Estimates for ideal, clean interfaces

## TiGa3(101)/K3P(0001) interface
surrogate r2SCAN+rVV10 results
remark: this method failed a lab check: work of separation
ideal work of separation: 0.68 J m⁻²

## NbSi2(10-11)/hexagonal CdSe(11-20) interface
surrogate r2SCAN+rVV10 results
remark: this method failed a lab check: work of separation
ideal work of separation: 1.15 J m⁻²